Rough figures, taken from calculations and perturbed at random

approximate HSE06 run on α-Al2O3, V_Al defect next to one N atom in place of a host O atom (remark: N_O–v_Al can rearrange into a lower defect; v_Al can rearrange into a lower defect) finished: energy released by the reaction N_O(0) + v_Al(-1) → N_O–v_Al(-1) = 2.76 eV